Values estimated by a neural network for known or invented materials

an ML model of a dielectric-dependent hybrid + spin-orbit coupling gives the K0.5Ag0.5NbO3/Sr0.5Pb0.5HfO3 heterojunction on a (001) BaSnO3 substrate (remark: this method failed a lab check) a valence band offset of the first layer with respect to the second layer of -0.36 eV.

an ML model of a dielectric-dependent hybrid + spin-orbit coupling gives the β-Al0.25In0.5Ga1.25O3/β-Al0.75In0.25GaO3 heterojunction on a (010) β-Al0.5In0.5GaO3 substrate (remark: this method failed a lab check) a valence band offset of the first layer with respect to the second layer of 0.07 eV.

an ML model of a dielectric-dependent hybrid + spin-orbit coupling predicts that the β-In0.5Ga1.5O3/β-Al0.75Ga1.25O3 heterojunction on a (001) β-Ga2O3 substrate (remark: this method failed a lab check) has a valence band offset of the first layer with respect to the second layer of 0.17 eV.

an ML model of a dielectric-dependent hybrid + spin-orbit coupling gives the LiTaO3/K0.5Na0.5SbO3 heterojunction on a (001) BiGa0.75Sc0.25O3 substrate (remark: this method failed a lab check) a valence band offset of the first layer with respect to the second layer of 0.49 eV.

an ML model of a dielectric-dependent hybrid + spin-orbit coupling predicts that the β-In0.5Ga1.5O3/β-Ga2O3 heterojunction on a (010) β-In0.5Ga1.5O3 substrate (remark: this method failed a lab check) has a valence band offset of the first layer with respect to the second layer of -0.05 eV.

an ML model of a dielectric-dependent hybrid + spin-orbit coupling predicts that β-Ga2O3/β-Al0.75In0.5Ga0.75O3 on β-Al0.5In0.5GaO3(−201) (remark: this method failed a lab check) has a valence band offset of the first layer with respect to the second layer of -0.16 eV.

an ML model of a dielectric-dependent hybrid + spin-orbit coupling predicts that KNbO3/BiGa0.25Sc0.75O3 on CaHf0.75Ti0.25O3(001) (remark: this method failed a lab check) has a valence band offset of the first layer with respect to the second layer of -0.82 eV.

an ML model of a dielectric-dependent hybrid + spin-orbit coupling predicts that the β-Ga2O3/β-Al0.5In0.5GaO3 heterojunction on a (−201) β-Ga2O3 substrate (remark: this method failed a lab check) has a valence band offset of the first layer with respect to the second layer of -0.41 eV.

an ML model of a dielectric-dependent hybrid + spin-orbit coupling gives the NaTa0.25Sb0.75O3/NaTa0.5Sb0.5O3 heterojunction on a (001) LaAlO3 substrate (remark: this method failed a lab check) a valence band offset of the first layer with respect to the second layer of -0.01 eV.

an ML model of a dielectric-dependent hybrid + spin-orbit coupling predicts that the PbTiO3/KNbO3 heterojunction on a (001) Ca0.5Pb0.5Zr0.5Ge0.5O3 substrate (remark: this method failed a lab check) has a valence band offset of the first layer with respect to the second layer of 1.02 eV.

an ML model of a dielectric-dependent hybrid + spin-orbit coupling gives β-AlIn0.25Ga0.75O3/β-In0.25Ga1.75O3 on β-In0.5Ga1.5O3(010) (remark: this method failed a lab check) a valence band offset of the first layer with respect to the second layer of -0.04 eV.

an ML model of a dielectric-dependent hybrid + spin-orbit coupling gives the La0.5Y0.5Ga0.5Lu0.5O3/Ba0.5Sr0.5ZrO3 heterojunction on a (001) SrTiO3 substrate (remark: this method failed a lab check) a valence band offset of the first layer with respect to the second layer of 0.64 eV.

an ML model of a dielectric-dependent hybrid + spin-orbit coupling gives the Sr0.5Pb0.5Ti0.25Ge0.75O3/BaTiO3 heterojunction on a (001) SrHf0.25Ti0.75O3 substrate (remark: this method failed a lab check) a valence band offset of the first layer with respect to the second layer of 0.52 eV.

an ML model of a dielectric-dependent hybrid + spin-orbit coupling predicts that AgNbO3/LaGaO3 on BiGa0.75In0.25O3(001) (remark: this method failed a lab check) has a valence band offset of the first layer with respect to the second layer of 0.97 eV.

an ML model of a dielectric-dependent hybrid + spin-orbit coupling gives β-Al0.5In0.5GaO3/β-AlIn0.5Ga0.5O3 on β-Al0.25In0.5Ga1.25O3(010) (remark: this method failed a lab check) a valence band offset of the first layer with respect to the second layer of 0.24 eV.

an ML model of a dielectric-dependent hybrid + spin-orbit coupling predicts that β-Al1.5In0.5O3/β-Al0.5In0.5GaO3 on β-AlGaO3(001) (remark: this method failed a lab check) has a valence band offset of the first layer with respect to the second layer of -0.49 eV.